# Estimates from a network trained on simulations for materials that may not exist (not simulated directly)

Formula; Symmetry; Functional; Workfunction [eV]
Ba1 Ca1 Cu1 Ga2 O1 (110) surface; P1, No. 1; ML-r²SCAN; 2.5